Estimates, from a fitted model

Columns: ML-estimated static dielectric constant; ML-estimated room-temperature thermal conductivity [W/(m K)]; ML-estimated high-frequency dielectric constant
TaTe2AgO7: 36, 1.22, 4.8
NiIrWO6: 15, 6.6, 7.0
Rb2CdP2O7: 7.6, 1.38, 2.6
Si3NiO7: 5.8, 4.39, 2.6
Ba2TbNbDy0.0014Ce0.0166O6.036: 41, 2.47, 4.5
LiAlTe2O8: 11, 8.0, 3.7
NdAgSe2: 18, 0.92, 8.0
BaP1.7Cl0.3: 14, 1.09, 7.3